Neural-network predictions (not calculations):

## non-crystalline Si72C17N6H5 (at.%, ρ = 2.433 g/cm³)
ML-r2SCAN+rVV10 results
remark: a learned potential made the glass
formation energy: 0.13 eV atom⁻¹

## non-crystalline (SiO2)0.62(TeO2)0.38
ML-r2SCAN+rVV10 results
remark: a learned potential made the glass
formation energy: -2.23 eV atom⁻¹

## non-crystalline Ge36As12S52
ML-r2SCAN+rVV10 results
remark: a learned potential made the glass
formation energy: -0.18 eV atom⁻¹

## non-crystalline (Ta2O5)0.77(HfO2)0.142(WO3)0.088
ML-r2SCAN+rVV10 results
remark: a learned potential made the glass
formation energy: -3.03 eV atom⁻¹

## non-crystalline GeO1.405N0.396
ML-r2SCAN+rVV10 results
remark: a learned potential made the glass
formation energy: -1.35 eV atom⁻¹

## non-crystalline Ge19Sb14Se67
ML-r2SCAN+rVV10 results
remark: a learned potential made the glass
formation energy: -0.18 eV atom⁻¹

## non-crystalline (HfO2)0.646(TiO2)0.159(SiO2)0.138(Al2O3)0.058
ML-r2SCAN+rVV10 results
remark: a learned potential made the glass
formation energy: -3.51 eV atom⁻¹

## non-crystalline Ge28Sb9Te26Se37
ML-r2SCAN+rVV10 results
remark: a learned potential made the glass
formation energy: -0.08 eV atom⁻¹

## non-crystalline (ZrO2)0.63(TiO2)0.37
ML-r2SCAN+rVV10 results
remark: a learned potential made the glass
formation energy: -3.54 eV atom⁻¹

## amorphous C38Si48N14 at 2.716 g/cm³
ML-r2SCAN+rVV10 results
remark: a learned potential made the glass
formation energy: -0.03 eV atom⁻¹

## non-crystalline (La2O3)0.473(SiO2)0.473(Nb2O5)0.053
ML-r2SCAN+rVV10 results
remark: a learned potential made the glass
formation energy: -3.51 eV atom⁻¹

## non-crystalline Ag51S49
ML-r2SCAN+rVV10 results
remark: a learned potential made the glass
formation energy: 0.00 eV atom⁻¹

## non-crystalline (Ta2O5)0.37(ZnO)0.63
ML-r2SCAN+rVV10 results
remark: a learned potential made the glass
formation energy: -2.57 eV atom⁻¹

## non-crystalline Si0.63B0.2La0.17O1.275N0.36
ML-r2SCAN+rVV10 results
remark: a learned potential made the glass
formation energy: -2.58 eV atom⁻¹

## a-Fe72Al22W6
ML-r²SCAN results
remark: a learned potential made the glass
formation energy: 0.05 eV atom⁻¹

## amorphous Pb41Bi40Se11W8 oxide
ML-r2SCAN+rVV10 results
remark: a learned potential made the glass
formation energy: -1.39 eV atom⁻¹

## amorphous La60Ti29Ta11 oxide
ML-r2SCAN+rVV10 results
remark: a learned potential made the glass
formation energy: -3.61 eV atom⁻¹

## amorphous Mo68Ba32 oxynitride with 22% N
ML-r2SCAN+rVV10 results
remark: a learned potential made the glass
formation energy: -2.32 eV atom⁻¹

## amorphous Ti70Y30 oxide
ML-r2SCAN+rVV10 results
remark: a learned potential made the glass
formation energy: -3.52 eV atom⁻¹

## amorphous Cr48B37Nb15 oxynitride with 15% N
ML-r2SCAN+rVV10 results
remark: a learned potential made the glass
formation energy: -2.29 eV atom⁻¹

## amorphous B59Ba41 oxynitride with 41% N
ML-r2SCAN+rVV10 results
remark: a learned potential made the glass
formation energy: -2.18 eV atom⁻¹

## non-crystalline (HfO2)0.709(Nb2O5)0.099(Y2O3)0.064(SiO2)0.128
ML-r2SCAN+rVV10 results
remark: a learned potential made the glass
formation energy: -3.51 eV atom⁻¹

## non-crystalline (TeO2)0.549(La2O3)0.22(SiO2)0.232
ML-r2SCAN+rVV10 results
remark: a learned potential made the glass
formation energy: -2.40 eV atom⁻¹

## non-crystalline Zr0.69Bi0.31O0.792N0.702
ML-r2SCAN+rVV10 results
remark: a learned potential made the glass
formation energy: -2.18 eV atom⁻¹